Estimates for ideal, clean interfaces

| formula | functional | remark | separation work [J m⁻²] |
|---|---|---|---|
| Fm-3m K2Pt(110) on P-43m Cu3VS4(100) | surrogate r2SCAN+rVV10 | - | 1.08 |
| RhSi(100)/ZrTe(11-20) stack | surrogate r2SCAN+rVV10 | - | 1.93 |
| PdCu3(111)/LuMg(100) stack | surrogate r2SCAN+rVV10 | - | 3.4 |
| V3B2(100)/ZnAl2Te4(100) stack | surrogate r2SCAN+rVV10 | this method failed a lab check: work of separation | 1.92 |
| AlP(110)/Ba2NF(10-14) stack | surrogate r2SCAN+rVV10 | - | 1.08 |
| TiAl3(001)/TmTl(111) stack | surrogate r2SCAN+rVV10 | - | 2.27 |
| Cu(110)/cubic LaAlO3(110) stack | surrogate r2SCAN+rVV10 | this method failed a lab check: work of separation | 1.21 |
| F-43m LiZnN(100) on Pmn21 AgCd2GaS4(100) | surrogate r2SCAN+rVV10 | - | 0.82 |
| BaHCl(001)/BaS3(001) stack | surrogate r2SCAN+rVV10 | - | 0.24 |
| Nb5Te4(110)/KH(100) stack | surrogate r2SCAN+rVV10 | this method failed a lab check: work of separation | 0.27 |
| BiOCl(001)/Bi2In4S9(100) stack | surrogate r2SCAN+rVV10 | - | 0.2 |
| Fm-3m Cu(100) on Fm-3m LaBi(100) | surrogate r2SCAN+rVV10 | - | 1.67 |